Surrogate-model predictions

When a defect pair of a Si substitutional on Al and a Mn substitutional on Al in alpha-alumina is calculated with surrogate HSE06 (remark: shallow levels aren't counted), the transition level ε(-2/-3) measured from the VBM is 7.68 eV.
We ran surrogate HSE06 on Sc on Si's site next to interstitial Fe in 4H-SiC [P63mc] (remark: shallow levels aren't counted) and found that its transition level ε(0/-1) measured from the VBM is 2.65 eV.
When a defect pair of a Sc substitutional on Ti and a Be substitutional on Ti in tetragonal strontium titanate [I4/mcm] is calculated with surrogate HSE06 (remark: shallow levels aren't counted), the transition level ε(0/-1) measured from the VBM is 0.54 eV.
We ran surrogate HSE06 on a vacancy of Si next to interstitial F in alpha-quartz SiO2 [P3221] (remark: shallow levels aren't counted) and found that its transition level ε(+1/0) measured from the VBM is 1.54 eV.
When a defect pair of a Ti substitutional on Hf and a Nb substitutional on Hf in monoclinic hafnium oxide [P2_1/c] is calculated with surrogate HSE06 (remark: shallow levels aren't counted), the transition level ε(+2/+1) measured from the VBM is 0.13 eV.
We ran ML-predicted HSE06 on Mg on Sc's site next to a vacancy of O in cubic Sc2O3 [Ia-3] (remark: shallow levels aren't counted) and found that its transition level ε(+1/0) measured from the VBM is 3.92 eV.
We ran ML-HSE06 on a defect pair of a N substitutional on O and a Cd substitutional on Be in wurtzite beryllium oxide (remark: shallow levels aren't counted) and found that its transition level ε(+2/+1) measured from the VBM is 0.76 eV.
We ran estimated HSE06 on a defect pair of an Y substitutional on Hf and a B substitutional on Hf in HZO (HfZrO4) [Pc] (an ordered alloy) (remark: shallow levels aren't counted) and found that its transition level ε(-2/-4) measured from the VBM is 5.43 eV.
We ran ML-predicted HSE06 on a defect pair of Li in an interstitial position and a C substitutional on Ga in β-gallium oxide (remark: shallow levels aren't counted) and found that its transition level ε(+2/0) measured from the VBM is 3.91 eV.
When Au on Si's site next to Cl on Si's site in diamond cubic Si [Fd-3m] is calculated with ML-predicted HSE06 (remark: shallow levels aren't counted), the transition level ε(+2/+1) measured from the VBM is 0.4 eV.
When a defect pair of Ni in an interstitial position and an Y substitutional on Zn in zinc oxide (ZnO) is calculated with surrogate HSE06 (remark: shallow levels aren't counted), the transition level ε(+3/+2) measured from the VBM is 0.38 eV.
When a defect pair of a W substitutional on Zr and a Ca substitutional on Zr in baddeleyite (zirconia) is calculated with estimated HSE06 (remark: shallow levels aren't counted), the transition level ε(+3/+2) measured from the VBM is 0.21 eV.